Estimates, from a fitted model

For each compound: ML-estimated longitudinal sound speed [m/s]; ML-estimated formation enthalpy [eV/atom]; ML-estimated average volume per atom [Å^3]; ML-estimated thermal conductivity λ [W/(m K)]; ML-estimated Debye temperature [K]
cubic Y0.21Hf0.79O1.9 (No. 225) is 5967 -3.86 12.0 2.00 463
Ga2S12C9 is 3384 0.13 23 2.98 174
Mg3Ga2Si3O12 is 8231 -2.97 9.7 3.99 696
Zr3SiC2 is 7494 -1.01 14.8 27.8 595
Li2CuBi is 3431 -0.37 17.0 20.2 238
BaMg2Cr3As5 is 4526 -0.62 21 2.35 283
LaZn8 is 4576 -0.26 17.0 26.4 359
NdNb0.64Ge1.36 is 4781 -0.81 22 5.2 307